Surrogate-model predictions

[estimated hybrid DFT (HSE06)] beta-Ga2O3, Vac(Ga)-Mo(Ga): binding energy for Mo(Ga)^+1 + Vac(Ga)^-3 → (Mo(Ga)–Vac(Ga))^-2 (energy cost of separating the pair) = 1.54 eV
[ML-predicted hybrid DFT (HSE06)] theta-Al2O3, H(i)-Se(O): binding energy for neutral pair from neutral constituents (energy cost of separating the pair) = 0.2 eV
[ML-hybrid DFT (HSE06)] monoclinic HfO2, interstitial palladium (Pd(i)) diffusion, charge state +1: migration barrier = 2.86 eV
[ML-hybrid DFT (HSE06)] low quartz (SiO2), O(i)-Cu(i) (remark: shallow levels aren't counted): (+1/+2) CTL below the CBM = 7.04 eV
[estimated hybrid DFT (HSE06)] Si2N2O in Cmc21, orthorhombic, F(i)-Sr(Si) (remark: shallow levels aren't counted): (-5/-3) CTL above the VBM = 6.6 eV
[ML-estimated hybrid DFT (HSE06)] AlN in P63mc, C migration by the interstitial mechanism, wurtzite, charge 0: migration barrier = 1.89 eV
[ML-predicted hybrid DFT (HSE06)] c-In2O3, Sr(In)-P(In): binding energy for P(In)^+2 + Sr(In)^-1 → (P(In)–Sr(In))^+1 (energy cost of separating the pair) = 1.28 eV
[ML-estimated hybrid DFT (HSE06)] 2H-MoS2, O(i)-Hf(Mo): binding energy for Hf(Mo)^-2 + O(i)^0 → (Hf(Mo)–O(i))^-2 (energy cost of separating the pair) = 0.17 eV
[ML-estimated hybrid DFT (HSE06)] zinc-blende CdTe, interstitial silicon (Si(i)) diffusion, charge state 0: migration barrier = 0.6 eV
[surrogate hybrid DFT (HSE06)] HfZrO4 in Pc, monoclinic, Se(O)-C(O), an ordered alloy (remark: shallow levels aren't counted): (-2/0) CTL above the VBM = 3.62 eV
[estimated hybrid DFT (HSE06)] B4 ZnO, N(i)-F(O): binding energy for F(O)^+1 + N(i)^-1 → (F(O)–N(i))^0 (energy cost of separating the pair) = 1.16 eV
[ML-hybrid DFT (HSE06)] 4H-SiC, O(i)-Sb(Si) (remark: shallow levels aren't counted): (-1/+1) CTL above the VBM = 1.99 eV
[ML-hybrid DFT (HSE06)] B1 MgO, K(i)-Fe(i): binding energy for Fe(i)^0 + K(i)^+1 → (Fe(i)–K(i))^+1 (energy cost of separating the pair) = 0.2 eV
[ML-estimated hybrid DFT (HSE06)] m-ZrO2, Si(O)-Ge(Zr) (remark: shallow levels aren't counted): (-4/-2) CTL below the CBM = 0.45 eV
[ML-estimated hybrid DFT (HSE06)] rutile GeO2 in P42/mnm, Lu on Ge's site next to interstitial Li (remark: shallow levels aren't counted): (0/+1) CTL above the VBM = 0.32 eV
[ML-predicted hybrid DFT (HSE06)] 2H-WSe2, Li(i)-Zn(W): binding energy for Zn(W)^-3 + Li(i)^+1 → (Zn(W)–Li(i))^-2 (energy cost of separating the pair) = 1.35 eV
[ML-hybrid DFT (HSE06)] hexagonal La2O3 in P-3m1, trigonal, In(La)-Ga(La): binding energy for neutral pair from neutral constituents (energy cost of separating the pair) = 0.25 eV
[ML-estimated hybrid DFT (HSE06)] zinc-blende BN, H(i)-Cu(i): binding energy for Cu(i)^+2 + H(i)^+1 → (Cu(i)–H(i))^+3 (energy cost of separating the pair) = -1.2 eV
[ML-hybrid DFT (HSE06)] cubic GaP, H(i)-Se(P) (remark: shallow levels aren't counted): (0/+2) CTL above the VBM = 0.66 eV
[surrogate hybrid DFT (HSE06)] zinc-blende GaAs in F-43m, Hf on Ga's site next to a vacancy of Ga: binding energy for Fermi energy at the valence band edge (energy cost of separating the pair) = 0.29 eV
[ML-predicted hybrid DFT (HSE06)] C in Fd-3m, cubic, Vac(C)-Sr(C): binding energy for Fermi energy at mid-gap (energy cost of separating the pair) = 9.91 eV
[surrogate hybrid DFT (HSE06)] cubic BAs, Sc(B)-O(As): binding energy for O(As)^0 + Sc(B)^0 → (O(As)–Sc(B))^0 (energy cost of separating the pair) = 1.72 eV
[estimated hybrid DFT (HSE06)] zinc-blende ZnTe, interstitial silicon (Si(i)) diffusion, charge state 0: migration barrier = 0.56 eV
[estimated hybrid DFT (HSE06)] rutile SnO2 in P42/mnm, tetragonal, Ti(Sn)-Ga(Sn): binding energy for Ga(Sn)^0 + Ti(Sn)^0 → (Ga(Sn)–Ti(Sn))^0 (energy cost of separating the pair) = 0.34 eV
[estimated hybrid DFT (HSE06)] β-Si3N4 in P63/m, Ga on Si's site next to Ti on Si's site (remark: shallow levels aren't counted): (-2/-1) CTL above the VBM = 4.27 eV
[estimated hybrid DFT (HSE06)] zinc-blende InP in F-43m, cubic, Fe(In)-Cu(In) (remark: shallow levels aren't counted): (-2/-1) CTL below the CBM = 0.67 eV
[ML-estimated hybrid DFT (HSE06)] wurtzite BeO in P63mc, hexagonal, Te(O)-Mg(Be) (remark: shallow levels aren't counted): (0/+1) CTL above the VBM = 2.58 eV
[estimated hybrid DFT (HSE06)] 2H-WS2, Sn(W)-Na(W) (remark: shallow levels aren't counted): (-1/0) CTL above the VBM = 0.1 eV
[ML-estimated hybrid DFT (HSE06)] wurtzite GaN, Ga(i)-Ga(i): binding energy for Ga(i)^+1 + Ga(i)^+1 + 2 e⁻ → (Ga(i)–Ga(i))^0 (energy cost of separating the pair) = 1.37 eV
[ML-hybrid DFT (HSE06)] diamond cubic Si in Fd-3m, F on Si's site next to a vacancy of Si: binding energy for F(Si)^+2 + Vac(Si)^0 → (F(Si)–Vac(Si))^+2 (energy cost of separating the pair) = 3.18 eV
[ML-estimated DFT (r2SCAN)] YOF in R-3m, Au migration by the interstitial mechanism, rhombohedral, charge +1: migration barrier = 1.38 eV
[surrogate hybrid DFT (HSE06)] Cu2O in Pn-3m, C on O's site next to Hf on Cu's site: binding energy for C(O)^-1 + Hf(Cu)^0 → (C(O)–Hf(Cu))^-1 (energy cost of separating the pair) = 1.49 eV